Surrogate-model predictions

* Fm-3m TaC(100) on Cmcm BaZnOS(010): estimated r2SCAN+rVV10 (remark: this method failed a lab check: work of separation) interfacial work of separation 0.69 J/m2
* hexagonal Pd2Ge(10-10) grown on face-centered cubic Au(111): estimated r2SCAN+rVV10 interfacial work of separation 2.44 J/m2